Predictions of a model fitted to DFT for possibly hypothetical materials (not calculations):

According to ML-r²SCAN, Na2Y3W4O12Cl3 (C2/c) has a mean electron effective mass of 4.5 m_e.
According to ML-HSE06 with spin–orbit coupling, the In0.625Al0.375As/In0.25Al0.625Ga0.125Sb interface on a (001) In0.125Al0.875Sb substrate (remark: this method failed a lab check) has a hole barrier from the first layer into the second of -0.32 eV.
At the ML-r²SCAN level, Mg and Pd on each other's sites in CaMg4Pd (Pmma) (charge: 0) shows an energy to exchange two nearby atoms of 1.09 eV.
According to ML-HSE, UScTh7La7Te8 (P-3m1) has an estimated band gap of 0.00 eV.
At the ML model of a learned potential level, a-Sc2O3-SiO2-Ta2O5 (41.9 mol% Sc2O3 and 13.2 mol% Ta2O5, balance SiO2) shows a density of 4.19 g/cm³.
According to ML-r²SCAN, quasi-harmonic to first order, Ca12As5N2 (F-43m) has a mean linear thermal expansion at 300 K by r2SCAN of 14.0 10⁻⁶/K.
According to ML-r²SCAN+rVV10 with HSE06 band edges, the Td-MoTe2/single-layer WSi2N4 junction (remark: this method failed a lab check) has an electron barrier of 1.68 eV.
According to ML-r²SCAN+rVV10, amorphous Ti35Sn28Sb25W12 oxide (remark: a learned potential made the glass) has a Young's modulus of 96 GPa.
At the ML-r²SCAN+rVV10 level, KTaO3(100) deposited on SrAs(10-10) (remark: this method failed a lab check) shows a work of separation of 0.91 J/m².
According to ML-r²SCAN+rVV10, Cmcm CrB(010) on P63/mmc La(0001) (remark: this method failed a lab check) has a work of separation of 3.54 J/m².
According to ML-r²SCAN+rVV10, the Mg2Tl2Se5 homobilayer (remark: this method failed a lab check) has a work of separation of 0.284 J/m².
At the ML-r²SCAN level, YMgGe (I4/mmm) shows a phonon-limited resistivity at 300 K of 32.7 μΩ cm.